the interface between PdCu$_{3}$ and 3C-SiC(001) was studied in ML-DFT (r2SCAN), where its interface energy per unit area equals 1.24 J m⁻².

Within ML-DFT (r2SCAN), the interface between TiRu and 4H-SiC(0001) is found to have an interface energy per unit area of 2.34 J m⁻².

Within ML-DFT (r2SCAN), the interface between Hf$_{2}$Ga$_{3}$ and aluminum phosphide (110) is found to have an interface energy per unit area of 0.91 J m⁻².

the interface between Ta$_{2}$Co and zinc oxide (0001) was studied in ML-DFT (r2SCAN), where its interface energy per unit area equals -1.97 J m⁻².

the interface between cobalt aluminide and diamond(001) was studied in ML-DFT (r2SCAN), where its interface energy per unit area equals 4.06 J m⁻².

Within ML-DFT (r2SCAN), NbPtSi on GaN(000-1) is found to have an interface energy per unit area of 2.02 J m⁻².

the interface between ScRe$_{2}$ and diamond(110) was studied in ML-DFT (r2SCAN), where its interface energy per unit area equals 3.75 J m⁻².

Within ML-DFT (r2SCAN), the interface between Ca$_{2}$In and indium phosphide (001) is found to have an interface energy per unit area of -1.08 J m⁻².

Within ML-DFT (r2SCAN), the interface between ytterbium and zinc oxide (0001) is found to have an interface energy per unit area of -7.10 J m⁻².

the interface between Y$_{2}$Au and aluminum nitride (0001) was studied in ML-DFT (r2SCAN), where its interface energy per unit area equals 1.19 J m⁻².

the interface between Ta$_{3}$B$_{4}$ and β-Ga$_{2}$O$_{3}$(100) was studied in ML-DFT (r2SCAN), where its interface energy per unit area equals 1.26 J m⁻².

the interface between ZrOs$_{2}$ and H-terminated diamond(111) was studied in ML-DFT (r2SCAN), where its interface energy per unit area equals 1.27 J m⁻².

the interface between vanadium diantimonide and AlGaSb$_{2}$(001) was studied in ML-DFT (r2SCAN), where its interface energy per unit area equals 0.80 J m⁻².

the interface between ScAg$_{4}$ and diamond(110) was studied in ML-DFT (r2SCAN), where its interface energy per unit area equals 3.78 J m⁻².

Within ML-DFT (r2SCAN), the interface between Ti$_{2}$Ga$_{3}$ and InAlAs$_{2}$(001) is found to have an interface energy per unit area of 0.67 J m⁻².

Within ML-DFT (r2SCAN), Ta on AlN(000-1) is found to have an interface energy per unit area of 2.11 J m⁻².

the interface between ZrCr$_{2}$ and c-BN(110) was studied in ML-DFT (r2SCAN), where its interface energy per unit area equals 2.87 J m⁻².

Within ML-DFT (r2SCAN), the interface between MgAu and AlGaAs$_{2}$(110) is found to have an interface energy per unit area of 0.68 J m⁻².

the interface between niobium-germanium and cadmium selenide (000$\bar{1}$) was studied in ML-DFT (r2SCAN), where its interface energy per unit area equals 0.21 J m⁻².

the interface between VAu$_{2}$ and 6H-SiC(000$\bar{1}$) was studied in ML-DFT (r2SCAN), where its interface energy per unit area equals 1.30 J m⁻².

VH2 on H-terminated diamond(110) was studied in ML-DFT (r2SCAN), where its interface energy per unit area equals 0.76 J m⁻².

Within ML-DFT (r2SCAN), Ir on CdZnTe2(001) is found to have an interface energy per unit area of 1.42 J m⁻².

Within ML-DFT (r2SCAN), the interface between rhenium diboride and β-Ga$_{2}$O$_{3}$(100) is found to have an interface energy per unit area of 1.92 J m⁻².

Within ML-DFT (r2SCAN), the interface between tungsten disilicide and cadmium telluride (001) is found to have an interface energy per unit area of 2.06 J m⁻².